Estimated by a model fitted to DFT

crystal  theory  remark  result
P-3m1 TiTe2(0001) on Im-3m Na(110)  ML-predicted r2SCAN+rVV10  -  separation work 1.04 J m-2
BaB<sub>2</sub>Se<sub>6</sub>(001)/trigonal Si<sub>3</sub>N<sub>4</sub>(10-10) interface  ML-predicted r2SCAN+rVV10  -  separation work 0.84 J m-2
CuTe(001)/La<sub>2</sub>O<sub>2</sub>S(01-11) interface  ML-predicted r2SCAN+rVV10  this method failed a lab check: work of separation  separation work 0.36 J m-2
Cd(10-11)/Cu<sub>3</sub>PSe<sub>4</sub>(010) interface  ML-predicted r2SCAN+rVV10  this method failed a lab check: work of separation  separation work 0.79 J m-2
NdTe(100)/PtCoO<sub>2</sub>(0001) interface  ML-predicted r2SCAN+rVV10  -  separation work 3.71 J m-2
Al(100)/In(110) interface  ML-predicted r2SCAN+rVV10  -  separation work 1.26 J m-2
Pd(001) on BeO(11−20) (wurtzite structure)  ML-predicted r2SCAN+rVV10  this method failed a lab check: a work of adhesion's change between two substrates  ideal work of separation (W<sub>sep</sub>) 0.87 J m-2
Pnma Pt2Ge3(001) on P-3m1 PdTe2(0001)  ML-predicted r2SCAN+rVV10  -  separation work 1.05 J m-2
hexagonal CuAlO<sub>2</sub>(11-20)/BiTaO<sub>4</sub>(010) interface  ML-predicted r2SCAN+rVV10  -  separation work 1.06 J m-2
I4/mmm Pt2Si(112) on Pmmn Cu3Ge(100)  ML-predicted r2SCAN+rVV10  -  separation work 2.57 J m-2
MgTe(11-20)/Cs<sub>2</sub>TeBr<sub>6</sub>(100) interface  ML-predicted r2SCAN+rVV10  -  separation work 0.23 J m-2
zinc-blende BN(110)/Li<sub>2</sub>CeP<sub>2</sub>(0001) interface  ML-predicted r2SCAN+rVV10  -  separation work 0.88 J m-2
Fd-3m LaNi2(110) on P4/mbm RbAlF4(001)  ML-predicted r2SCAN+rVV10  this method failed a lab check: work of separation  separation work 0.57 J m-2
YSi(010)/CdSnP<sub>2</sub>(110) interface  ML-predicted r2SCAN+rVV10  this method failed a lab check: work of separation  separation work 1.71 J m-2
ThTe(110)/TlBiS<sub>2</sub>(10-11) interface  ML-predicted r2SCAN+rVV10  this method failed a lab check: work of separation  separation work 1.31 J m-2
DyH<sub>2</sub>(111)/YCuO<sub>2</sub>(11-20) interface  ML-predicted r2SCAN+rVV10  this method failed a lab check: work of separation  separation work 1.43 J m-2